Machine-learning estimates, not calculations

* VTc(100) [Pm-3m] on Dy2O3(110) [Ia-3]: surrogate r2SCAN+rVV10 (remark: this method failed a lab check: work of separation) interfacial work of separation 2.38 J/m^2
* Ti3AlN(100) [Pm-3m] on Te2SO7(010) [Pmn21]: surrogate r2SCAN+rVV10 (remark: this method failed a lab check: work of separation) interfacial work of separation 0.95 J/m^2